Sc<sub>3</sub>Si<sub>5</sub>/ZnO(0001); ML-r2SCAN with HSE06 band edges (remark: this method failed a lab check); φ<sub>Bn</sub>: -0.6 eV
V<sub>3</sub>Ir/GaSb(100); ML-r2SCAN with HSE06 band edges (remark: this method failed a lab check); φ<sub>Bn</sub>: 0.5 eV
ZrMo<sub>2</sub>/AlGaSb<sub>2</sub>(001); ML-r2SCAN with HSE06 band edges (remark: this method failed a lab check); φ<sub>Bn</sub>: 0.4 eV
Ti<sub>3</sub>Ga/Ge(110); ML-r2SCAN with HSE06 band edges (remark: this method failed a lab check); φ<sub>Bn</sub>: 0.5 eV